compound & theory & remark & barrier height ΦBn [eV] \\
\hline
Ta2Co on 4H-SiC(0001) & ML-r2SCAN with HSE06 band edges & this method failed a lab check & 1.2 \\
ErAu2 on an AlGaN2(000-1) substrate & ML-r2SCAN with HSE06 band edges & this method failed a lab check; 4f levels left out & 2.0 \\
ZrNi2Si2 on a SiGe(001) substrate & ML-r2SCAN with HSE06 band edges & this method failed a lab check & 0.7 \\
Lu5Si3 on a gallium nitride (10-10) substrate & ML-r2SCAN with HSE06 band edges & this method failed a lab check & 0.7 \\
CuGa2 on SiGe(001) & ML-r2SCAN with HSE06 band edges & this method failed a lab check & 0.8 \\
YGa6 on a boron arsenide (001) substrate & ML-r2SCAN with HSE06 band edges & this method failed a lab check & 1.1 \\
gadolinium disilicide on a 4H-SiC(0001) substrate & ML-r2SCAN with HSE06 band edges & this method failed a lab check; 4f levels left out & 1.1 \\
vanadium digermanide on a zinc oxide (000-1) substrate & ML-r2SCAN with HSE06 band edges & this method failed a lab check & 0.1 \\
cobalt distannide on a silicon(111) substrate, with P segregated at the interface & ML-r2SCAN with HSE06 band edges & this method failed a lab check & 0.4 \\
AuCu on a SiGe(001) substrate & ML-r2SCAN with HSE06 band edges & this method failed a lab check & 0.8 \\
titanium monoboride on a cadmium sulfide (000-1) substrate & ML-r2SCAN with HSE06 band edges & this method failed a lab check & 0.3 \\
YGa2 on an indium arsenide (110) substrate & ML-r2SCAN with HSE06 band edges & this method failed a lab check & -0.6 \\
zirconium carbide on a silicon(001) substrate, with Ge segregated at the interface & ML-r2SCAN with HSE06 band edges & this method failed a lab check & 0.4 \\
NiSi on 3C-SiC(110) & ML-r2SCAN with HSE06 band edges & this method failed a lab check & 0.6 \\
NbPtSi on a β-Ga2O3(100) substrate & ML-r2SCAN with HSE06 band edges & this method failed a lab check & 0.4 \\
Ru2B3 on a SiGe(110) substrate & ML-r2SCAN with HSE06 band edges & this method failed a lab check & 0.6 \\
IrGe on H-terminated diamond(001) & ML-r2SCAN with HSE06 band edges & this method failed a lab check & 4.9 \\
Zr2Ga on Si(111), with segregated Y & ML-r2SCAN with HSE06 band edges & this method failed a lab check & 0.3 \\
dicopper antimonide on an aluminum nitride (000-1) substrate & ML-r2SCAN with HSE06 band edges & this method failed a lab check & 3.4 \\
NbZn3 on a 4H-SiC(0001) substrate & ML-r2SCAN with HSE06 band edges & this method failed a lab check & 1.2 \\
ZrCu5 on a F-terminated diamond(110) substrate & ML-r2SCAN with HSE06 band edges & this method failed a lab check & 0.7 \\
YIn3 on a N-terminated diamond(001) substrate & ML-r2SCAN with HSE06 band edges & this method failed a lab check & 3.4 \\
WRh3 on a diamond(111) substrate & ML-r2SCAN with HSE06 band edges & this method failed a lab check & 4.3 \\
titanium trialuminide on a gallium phosphide (001) substrate & ML-r2SCAN with HSE06 band edges & this method failed a lab check & 1.0 \\
Au2Bi on GaN(000-1) & ML-r2SCAN with HSE06 band edges & this method failed a lab check & 1.7 \\
TaAl3 on diamond(001) & ML-r2SCAN with HSE06 band edges & this method failed a lab check & 4.3 \\
ZrNi3 on an AlGaN2(10-10) substrate & ML-r2SCAN with HSE06 band edges & this method failed a lab check & 1.9 \\
Ni2In on an InGaAs2(110) substrate & ML-r2SCAN with HSE06 band edges & this method failed a lab check & 0.0 \\
titanium monoselenide on a silicon(110) substrate & ML-r2SCAN with HSE06 band edges & this method failed a lab check & 0.5 \\
Rh2Si on a diamond(110) substrate & ML-r2SCAN with HSE06 band edges & this method failed a lab check & 4.3 \\
Nb3Pb on a SiGe(001) substrate & ML-r2SCAN with HSE06 band edges & this method failed a lab check & 0.6 \\
Ti3Ir on a gallium nitride (0001) substrate & ML-r2SCAN with HSE06 band edges & this method failed a lab check & 0.5 \\